Machine-learning estimates, not calculations

Formula; Symmetry; Case; Method; Result
hexagonal La2O3; -; Cl substituting for O paired with Sr at a La site; estimated HSE06; binding energy in the neutral charge state 4.89 eV
diamond; -; first-neighbour pair formed by one Be atom in an interstitial position and an interstitial Na atom; ML-predicted HSE06; neutral complex dissociation energy 0.97 eV
α-quartz SiO2; P3221; complex of Al at a site normally held by Si and one N atom in place of a host O atom at nearest-neighbour separation; ML-HSE06; fixed-charge binding energy for Al_Si(+1) + N_O(+1) + h⁺ → Al_Si–N_O(+3) 3.19 eV
polar orthorhombic HfO2; -; complex of an interstitial Cr atom and La occupying one Hf site at nearest-neighbour separation; ML-HSE06; binding energy (positive if they attract) (La_Hf(-1) + Cr_i(+3) → La_Hf–Cr_i(+2)) 0.84 eV
cubic CdTe; -; Ga on the Cd site next to substitutional Hf on the Cd sublattice; estimated HSE06; binding energy (positive if they attract) (Fermi level at the valence band's top) -0.44 eV
wurtzite ZnO; -; Ti_Zn substitutional defect next to one Zn atom in an interstitial position; surrogate HSE06; binding energy, neutral complex from neutral partners -0.06 eV
bulk 2H-MoS2; -; one Cl atom in an interstitial position next to the W-on-Mo substitution; ML-HSE06; binding energy of the 0 complex 0.17 eV
InGaZnO4; P2/m; P-on-Zn substitution immediately neighbouring W occupying one Ga site, an ordered alloy; estimated HSE06; binding energy associated with P_Zn(+3) + W_Ga(+3) → P_Zn–W_Ga(+6) -2.01 eV